{"compound": "hafnium oxide (101) (tetragonal zirconia type) covered by CuAu(101)", "method": "ML-r2SCAN+rVV10 with HSE06 band edges", "n-type Schottky barrier [eV]": 2.52}
{"compound": "X1 oxyorthosilicate-type lanthanum oxyorthosilicate (−101) covered by AgMg(110)", "method": "ML-r2SCAN+rVV10 with HSE06 band edges", "n-type Schottky barrier [eV]": 2.01}
{"compound": "orthorhombic perovskite-type lanthanum indate (001) covered by nickel(111)", "method": "ML-r2SCAN+rVV10 with HSE06 band edges", "n-type Schottky barrier [eV]": 1.58}
{"compound": "spinel-type zinc aluminate (001) covered by iron(110)", "method": "ML-r2SCAN+rVV10 with HSE06 band edges", "n-type Schottky barrier [eV]": 2.38}
{"compound": "β-NaFeO2-type magnesium silicon nitride (100) covered by chromium(110)", "method": "ML-r2SCAN+rVV10 with HSE06 band edges", "n-type Schottky barrier [eV]": 2.78}
{"compound": "wurtzite-type aluminum nitride (11−20) covered by rhodium(001)", "method": "ML-r2SCAN+rVV10 with HSE06 band edges", "n-type Schottky barrier [eV]": 3.32}
{"compound": "spinel-type magnesium aluminate (001) covered by cobalt aluminide (110)", "method": "ML-r2SCAN+rVV10 with HSE06 band edges", "n-type Schottky barrier [eV]": 3.35}
{"compound": "Ni(001) on CdF2(111) (fluorite structure)", "method": "ML-r2SCAN+rVV10 with HSE06 band edges", "n-type Schottky barrier [eV]": 0.48}
{"compound": "rock salt-type magnesium oxide (110) covered by platinum(001)", "method": "ML-r2SCAN+rVV10 with HSE06 band edges", "n-type Schottky barrier [eV]": 3.63}
{"compound": "zircon-type hafnium silicate (101) covered by CuAu(101)", "method": "ML-r2SCAN+rVV10 with HSE06 band edges", "n-type Schottky barrier [eV]": 4.12}
{"compound": "V(110) on HfSiO4(100) (zircon structure)", "method": "ML-r2SCAN+rVV10 with HSE06 band edges", "n-type Schottky barrier [eV]": 2.39}
{"compound": "orthorhombic perovskite-type sodium tantalate (010) covered by ruthenium aluminide (110)", "method": "ML-r2SCAN+rVV10 with HSE06 band edges", "n-type Schottky barrier [eV]": 0.36}
{"compound": "Cd(0001) on Li2O(111) (antifluorite structure)", "method": "ML-r2SCAN+rVV10 with HSE06 band edges", "n-type Schottky barrier [eV]": 4.73}
{"compound": "scheelite-type lead tungstate (001) covered by platinum(111)", "method": "ML-r2SCAN+rVV10 with HSE06 band edges", "n-type Schottky barrier [eV]": 2.17}
{"compound": "fluorite-type barium fluoride (111) covered by nickel monoaluminide (110)", "method": "ML-r2SCAN+rVV10 with HSE06 band edges", "n-type Schottky barrier [eV]": 2.83}
{"compound": "titanium dioxide (001) (anatase type) covered by platinum(001)", "method": "ML-r2SCAN+rVV10 with HSE06 band edges", "n-type Schottky barrier [eV]": 0.73}
{"compound": "olivine-type beryllium aluminate (101) covered by calcium(111)", "method": "ML-r2SCAN+rVV10 with HSE06 band edges", "n-type Schottky barrier [eV]": 3.29}
{"compound": "rock salt-type sodium fluoride (110) covered by vanadium(110)", "method": "ML-r2SCAN+rVV10 with HSE06 band edges", "n-type Schottky barrier [eV]": 1.80}
{"compound": "zirconia(100) (polar orthorhombic hafnia type) covered by rhodium(111)", "method": "ML-r2SCAN+rVV10 with HSE06 band edges", "n-type Schottky barrier [eV]": 1.97}
{"compound": "Al(111) on Sc2Si2O7(111) (thortveitite structure)", "method": "ML-r2SCAN+rVV10 with HSE06 band edges", "n-type Schottky barrier [eV]": 1.59}
{"compound": "Sb(0001) on LiYF4(101) (scheelite structure)", "method": "ML-r2SCAN+rVV10 with HSE06 band edges", "n-type Schottky barrier [eV]": 4.47}
{"compound": "β-NaFeO2-type lithium gallate (010) covered by molybdenum(110)", "method": "ML-r2SCAN+rVV10 with HSE06 band edges", "n-type Schottky barrier [eV]": 1.04}
{"compound": "rhombohedral perovskite-type lanthanum aluminate (10−10) covered by tantalum(110)", "method": "ML-r2SCAN+rVV10 with HSE06 band edges", "n-type Schottky barrier [eV]": 1.38}
{"compound": "zabuyelite-type lithium carbonate (001) covered by CuAu(101)", "method": "ML-r2SCAN+rVV10 with HSE06 band edges", "n-type Schottky barrier [eV]": 4.33}